Machine-learning estimates, not calculations

BaMoO₃ (111) [Pm3̄m] on Cu₂SnTe₃ (121) [Imm2] / ML-r2SCAN+rVV10 / ideal work of separation 1.93 J/m2
Co (100) [Fm3̄m] on Bi₂GeO₅ (110) [Cmc2₁] / ML-r2SCAN+rVV10 (remark: this method failed a lab check: work of separation) / ideal work of separation 1.02 J/m2
P4/nmm CuMnAs(001) on Pm-3m BaMoO3(100) / ML-r2SCAN+rVV10 / ideal work of separation 1.9 J/m2
Mo₂GaC (101̄2) [P6₃/mmc] on CaCrO₄ (100) [I4₁/amd] / ML-r2SCAN+rVV10 (remark: this method failed a lab check: work of separation) / ideal work of separation 1.45 J/m2